{"compound": "amorphous Fe60P21Co19", "method": "ML-DFT-r2SCAN", "remark": "a learned potential made the glass", "formation energy [eV/atom]": -0.13}
{"compound": "ordered Mg0.5Zn0.5SiAs2", "space_group": "I-4, no. 82", "system": "neutral Mg vacancy, magnesium-rich environment", "method": "ML-DFT-r2SCAN", "formation energy [eV]": 3.46}
{"compound": "Al1 Ca3 In1 Sn2", "space_group": "Imm2, no. 44", "method": "ML-DFT-r2SCAN", "shear modulus [GPa]": 28.3}
{"compound": "Dy2ThSi4", "space_group": "Immm", "system": "(010) surface", "method": "ML-DFT-r2SCAN", "surface energy [J/m²]": 1.09}